crystal	symmetry	system	method	remark	result
RbPb2I2Br3	Cmme, no. 67	-	ML-DFT (r2SCAN)	-	hole effective mass m_p* 1.0 m₀
Ca6Mg2As2Te5	R-3m, no. 166	As vacancy, in the growth environment that most promotes this defect	ML-r2SCAN with HSE06 band edges	further charges may be stable	defect formation energy with E_F halfway between the VBM and CBM 0.7 eV
Mg6Sc9Tl3Zn2Te4	P4/nmm, no. 129	-	ML-r2SCAN+rVV10	-	estimated band gap 0.0 eV
NiZnO2	P3m1	Ni and Zn on each other's sites, charge: 0	ML-DFT (r2SCAN)	-	formation energy of a close antisite pair 0.3 eV
SmY2Mg3	P-3m1, no. 164	(10-10) surface plane	ML-DFT (r2SCAN)	-	work function 3.3 eV
SiS2	Ibam, no. 72	Al incorporated on the Si sublattice	ML-hybrid DFT (HSE06)	further charges may be stable	acceptor ionization energy (0/−) 0.7 eV
SrCa2Sn3Te6	P-3m1, no. 164	-	ML-HSE06+D3	-	estimated band gap 1.4 eV
Ca16Ga7Ni2Ag2Pd2	Pm, no. 6	-	ML-DFT (r2SCAN)	-	ΔE_f -0.4 eV/atom
monolayer MoTe2 on PdBi2	-	-	ML-r2SCAN+rVV10	-	W_ad (unrelaxed) 0.3 J/m2
In24O33(PO4)2	P222, no. 16	-	ML-DFT (r2SCAN)	without LO-TO splitting	top zone-centre optical mode 931 cm⁻¹
W2Mo2Mn3	P6/mmm, no. 191	-	ML-DFT (r2SCAN)	-	incompressibility 200 GPa
Cu6NiIr12Rh	Pm, no. 6	-	ML-DFT (r2SCAN)	-	G-modulus 130 GPa